Ti0.87Nb0.13 is described by an ML-estimated thermal conductivity of 16.0 W/(m K).